Surrogate-model predictions

compound & method & remark & work of separation [J/m²] \\
\hline
monoclinic BaBiO3(111) on chalcopyrite MgGeAs2(001) & surrogate r2SCAN+rVV10 & - & 2.19 \\
Fm-3m Au(100) on P63/mmc CuScO2(11-22) & surrogate r2SCAN+rVV10 & this method failed a lab check: work of separation & 1.38 \\
orthorhombic RuB2(001) on tetragonal KInTe2(211) & surrogate r2SCAN+rVV10 & this method failed a lab check: work of separation & 1.68 \\
MAX-phase V2GaC(0001) on Heusler Co2MnGe(110) & surrogate r2SCAN+rVV10 & - & 5.19 \\
cubic Fe(110) on orthorhombic PbCl2(001) & surrogate r2SCAN+rVV10 & this method failed a lab check: work of separation & 1.14 \\
Bi(0001)/SrO(001) interface & surrogate r2SCAN+rVV10 & this method failed a lab check: a work of adhesion's change between two substrates & 0.39 \\
P6/mmm TiB2(0001) on P4/nmm BiOF(001) & surrogate r2SCAN+rVV10 & this method failed a lab check: work of separation & 2.64 \\
Ta(110) on Pd-ended PdCoO2(0001) (delafossite structure) & surrogate r2SCAN+rVV10 & this method has passed no lab check, and failed one on pairs that react & 6.02 \\